Ca2Pd3PtGe4 (Pc) was studied in ML-r2SCAN meta-GGA, where its root-mean-square Fermi velocity equals 6.1 ×10⁵ m/s.
Sc2AsGe2 (P-31m) was studied in ML-r2SCAN meta-GGA, where its root-mean-square Fermi velocity equals 5.7 ×10⁵ m/s.